compound; symmetry; system; method; remark; result
CuInSe2(101)/MgTi2O5(001) interface; -; -; ML-r2SCAN+rVV10 with HSE06 band edges; -; VBO (CuInSe2 − MgTi2O5) 2.3 eV
Rb2MoO4; C2/m; -; ML-DFT-r2SCAN; -; shear modulus G 11 GPa
non-crystalline Sn0.29Zn0.28W0.28Al0.15O1.925; -; -; ML-r2SCAN+rVV10; a learned potential made the glass; modulus of elasticity in tension 84 GPa
ZrNi3(10-11) grown on Ru(0001); -; -; ML-r2SCAN+rVV10; this method failed a lab check; work of separation W_sep 4.9 J/m2
non-crystalline H6Nb94 (ρ = 2.854 g/cm³); -; -; ML-r2SCAN+rVV10; a learned potential made the glass; formation energy per atom (E_form) 0.3 eV atom⁻¹
LiHoS2; P4, #75; holmium on the sulfur site; ML-r2SCAN with HSE06 band edges; "further charges may be stable; 4f levels left out"; transition level ε(0/+) measured from the VBM 2.6 eV
NbNiRu; Pnma, #62; -; ML-r2SCAN, quasi-harmonic to first order; -; r2SCAN-calculated average linear thermal expansivity at T = 300 K 8 ppm/K
Ca6Sc3BiPb3O18; I-4m2, #119; -; ML-r2SCAN+U; -; electronic part of the relative permittivity (εel) 4.7
Na2MoBr6; P4/mnc, #128; -; ML-r2SCAN+U+rVV10; -; K0 18 GPa
CaSnO3/CaHfO3 on K0.5Na0.5TaO3(001); -; -; an ML model of a dielectric-dependent hybrid with spin–orbit coupling; this method failed a lab check; VBO (CaSnO3 − CaHfO3) -0.4 eV
Cr15Ga3S26; Cm, #8; -; ML-DFT-r2SCAN; -; κL (avg., isotopically pure, 300 K, r2SCAN-BTE) 11 W/(m K)
BaMg2As2(10-11)/GdVO4(110) interface; -; -; ML-r2SCAN+rVV10 with HSE06 band edges; 4f levels left out; VBO (BaMg2As2 − GdVO4) 4.0 eV